Machine-learning estimates, not calculations

* monoclinic ZrO2, complex of P on the O sublattice and one Cr atom in an interstitial position at nearest-neighbour separation: ML-HSE06 binding energy (positive if they attract) (P_O(+5) + Cr_i(+2) → P_O–Cr_i(+7)) -0.89 eV
* polar orthorhombic HfO2, sulfur at an oxygen site paired with tantalum on the hafnium site: surrogate HSE06 (remark: shallow levels aren't counted) transition level above valence band (-3/-4) 5.51 eV
* 4H-SiC, P_Si-Sb_Si complex: ML-HSE06 binding energy (positive if they attract) (between neutral defects) 0.15 eV
* HfZrO4 (space group Pc), substitutional phosphorus on the oxygen sublattice next to a cobalt interstitial, an ordered alloy: ML-predicted HSE06 energy gain upon P_O(-1) + Co_i(+1) → P_O–Co_i(0) 0.74 eV